- tetragonal AlAsO₄ in I4₁/amd: ML-r2SCAN high-frequency dielectric constant ε∞ (r2SCAN) 3.35
- rhombohedral Li₄YP₂ in R3̄m: ML-r2SCAN estimated VBM–CBM gap 0.00 eV
- Ca2ZrSn in P4/nmm: ML-r2SCAN+rVV10 estimated VBM–CBM gap 0.00 eV
- PdGe on 4H-SiC(0001): ML-r2SCAN with HSE06 band edges (remark: this method failed a lab check) barrier height ΦBn 1.60 eV
- non-crystalline Sb₃₂Se₆₈ (at.%): ML-r2SCAN+D3 (remark: a learned potential made the glass) formation energy per atom (ΔEf) -0.12 eV atom⁻¹
- cubic LiBr(100)/rhombohedral Al₂O₃(011̄2), coincidence cell 2: ML-r2SCAN+rVV10 with HSE06 band edges VBO (LiBr relative to Al₂O₃) 1.18 eV
- tetragonal ordered Ba₀.₅Sr₀.₅Mg₆ZnAg in P4/mmm: ML-r2SCAN shear modulus 21.4 GPa
- MgAg/O-terminated diamond(100) interface: ML-r2SCAN interfacial energy σ -4.43 J/m^2
- non-crystalline (In₂O₃)₀.₃₉₉(SnO₂)₀.₅₄₅(SiO₂)₀.₀₅₆: ML-r2SCAN+rVV10 (remark: a learned potential made the glass) density (d) 6.60 g/cm³
- Ba2CeAg5S6 in C2/m, (001) surface, from the bulk band edges: ML-r2SCAN ionization energy 4.04 eV
- orthorhombic ordered Cs₀.₁₂₅K₀.₅Rb₀.₃₇₅PbCl₃ in Pna2₁: ML-r2SCAN and r2SCAN+rVV10 high-frequency dielectric constant 3.47
- monoclinic Y₄Co₅Ru in C2: ML-r2SCAN K0 93 GPa
- InₓAl₁₋ₓP (x = 0.6875)/In₀.₆₂₅Al₀.₃₁₂₅Ga₀.₀₆₂₅P heterojunction, pseudomorphic on InP(001): ML-HSE06 with spin–orbit coupling (remark: this method failed a lab check) VBO (In₀.₆₈₇₅Al₀.₃₁₂₅P relative to In₀.₆₂₅Al₀.₃₁₂₅Ga₀.₀₆₂₅P) -0.03 eV
- tetragonal Cu₂InSiTe₄ in I4̄: ML-HSE06 heat of formation -0.18 eV atom⁻¹
- Cr(110)/Al₂SiO₅(001) interface: ML-r2SCAN+rVV10 with HSE06 band edges barrier height ΦBn 3.20 eV
- orthorhombic NbO₂F in Imma: ML-GW (G₀W₀@r2SCAN) estimated VBM–CBM gap 3.95 eV
- monoclinic Li₉GaGe₃AuS₈ in P2/m: ML-HSE06 static dielectric constant ε0 16.2
- triclinic C₁₉H₁₆N₂OS in P1: ML-r2SCAN+rVV10 average electron effective mass 6.4 m_0
- (011)-oriented orthorhombic Nb₆Mn₅Fe surface in Immm: ML-r2SCAN surface formation energy 2.87 J/m^2
- monoclinic Y₇TaSb₂₄Se₄₈ in Cm: ML-r2SCAN+rVV10 estimated VBM–CBM gap 0.47 eV
- orthorhombic Ta₂MoB₂ in Ama2: ML-r2SCAN K0 295 GPa
- tetragonal In in I4/mmm, dilute V dopant: ML-r2SCAN heat of solution ΔH_sol from the pure element 0.76 eV
- trigonal Mg₂Pm₂Se₅ in P3̄m1: ML-r2SCAN+rVV10 directionally averaged lattice thermal conductivity κl at 300 K for a monoisotopic composition (Peierls–Boltzmann equation, r2SCAN) 2.80 W/(m·K)
- hexagonal ZnO in P6₃mc, Al(Zn) defect: ML-HSE06 (remark: further charges may be stable) (0/+1) thermodynamic transition level above the valence band edge 2.47 eV
- LiCaHgHfO4 in P2/m, Sc on Ca's site: an ML model of the study of a defect (r2SCAN, against HSE06's band edges) (remark: further charges may be stable) defect formation energy E_f (EF at midgap, most favorable chemical potentials) 0.62 eV
- Ag(111)/Sc₂O₃(110) interface: ML-r2SCAN+rVV10 (remark: this method failed a lab check) ideal work of separation (W_sep) 0.82 J/m^2
- Ca3HfTiO7 in I-4: ML-r2SCAN static dielectric constant ε0 36.7
- monoclinic La₅Bi₃₂Sb₂Te₆ in C2/c: ML-r2SCAN plasma frequency ωp 2.31 eV
- monoclinic TaFe₃Co₃O₁₂ in P2₁/m: ML-r2SCAN (remark: without LO-TO splitting) highest-frequency Γ mode without LO–TO splitting 759 1/cm
- rhombohedral B₂₄SO₃ in R3̄m: ML-HSE06 high-frequency dielectric constant 5.84
- (100)-oriented orthorhombic FeCoB surface in Fmmm: ML-r2SCAN meta-GGA (r2SCAN) adsorption energy for *O -0.89 eV
- non-crystalline In₅₉B₄₁ (at.%): ML-r2SCAN (remark: a learned potential made the glass; the modulus is about 15% above a fully relaxed glass's) Young's modulus 57 GPa